- Ge-Te-Ga glass (28 at.% Te and 27 at.% Ga, balance Ge): ML-DFT-r2SCAN (remark: a learned potential made the glass) static dielectric constant 19.9
- amorphous Ta48Si35Ti17 oxide: ML-r2SCAN+rVV10 (remark: a learned potential made the glass) formation energy relative to the pure elements -3.04 eV atom⁻¹
- IrO2(101) covered by Sn(100): ML-r2SCAN+rVV10 (remark: this method failed a lab check) interfacial cleavage energy 1.98 J/m^2
- Cu(111)/GaSb(110): ML-r2SCAN+rVV10 with HSE06 band edges (remark: this method failed a lab check) barrier height Φ_Bn 0.39 eV